Estimates, from a fitted model

For each compound: ML-estimated second-order elastic constant C33 [GPa]; ML-estimated average volume per atom [Å³]; ML-estimated nanoindentation hardness [GPa]; ML-estimated room-temperature thermal conductivity [W/(m K)]; ML-estimated Young's modulus [GPa]
F₂: 11 15.15 0.52 2.3 8.9
Ce₃N₄: 230 15.66 10 4.6 166
AsI₂.₈₅F₀.₁₅: 24 39.6 0.60 0.49 15.8
Zr₀.₅₇Ce₀.₄₃O₂: 300 12.73 10 5.2 213
ZnIn2P2O9: 190 12.06 6.4 3.0 127
LiBiI4: 23 37.5 0.64 0.39 19.5
KGaTe₂: 61 32.2 1.0 1.3 29.5
Hg(HO)₂ (#164): 45 11.49 1.5 2.7 28.6